# Surrogate-model predictions for known or invented materials

With ML-r²SCAN on a learned potential's paths, we obtain for migration of the Ca vacancy in orthorhombic CaLa3VO8 (Cmcm, #63) (ion charge: 3, path: the easiest) a migration barrier of 1.32 eV.
Calculations on migration of the Mg vacancy in cubic magnesium selenide (F-43m, #216) (ion charge: 2, path: the easiest) with ML-r²SCAN+rVV10 on a learned potential's paths yield a migration barrier of 0.76 eV.
Calculations on migration of the Mg interstitial in orthorhombic Mg3(BH4)3(BS3) (Pmma, #51) (ion charge: 2, path: the easiest) with ML-HSE06 on a learned potential's paths yield a migration barrier of 0.90 eV.
With ML-r²SCAN on a learned potential's paths, we obtain for migration of the Cu interstitial in tetragonal Cu2MnSiS4 (I-42m, #121) (ion charge: 1, path: the easiest) a migration barrier of 0.18 eV.